# Output of a DFT surrogate for real and hypothetical materials (not calculations)

Task: estimate the ML-r2SCAN+U+rVV10 result for the (001) surface of Fe6O7 in C2.
Answer: ionization potential 4.69 eV

Task: estimate the ML-r2SCAN result for Ca3F10Rb4 (100) in I4/mmm.
Answer: ionization potential 6.74 eV

Q: What does ML-r2SCAN+U+rVV10 give for BC5Cl2MnO5 (010) in Fdd2?
A: The ionization potential is 7.20 eV.

Q: What does ML-r2SCAN+rVV10 give for the (20-1) surface of Hf2ON2 in C2/m?
A: The ionization potential is 6.11 eV.

Q: What does ML-r2SCAN give for the (0001) surface of Fr2Sr2TeO6 in R-3?
A: The ionization potential is 2.84 eV.

Task: estimate the ML-r2SCAN result for BaGeS3 (10-1) in C2/c.
Answer: ionization potential 5.83 eV

Q: What does ML-r2SCAN give for Cs2HfKNaO4 (010) in P-1?
A: The ionization potential is 3.30 eV.

Task: estimate the ML-r2SCAN+rVV10 result for Ca3CoMnO6 (101) in P21.
Answer: ionization potential 3.69 eV

Task: estimate the ML-r2SCAN result for the (11-20) surface of ZnBe3Se4 in R3m.
Answer: ionization potential 6.00 eV

Q: What does ML-r2SCAN give for ordered NbAl0.8In1.2Zn2N5 (120) in P-1?
A: The ionization potential is 4.96 eV.

Task: estimate the ML-r2SCAN+rVV10 result for the (001) surface of MnSeO3 in Pnma.
Answer: ionization potential 5.59 eV

Task: estimate the ML-r2SCAN+U+rVV10 result for Cu3Mo2O9 (001) in P-1.
Answer: ionization potential 7.84 eV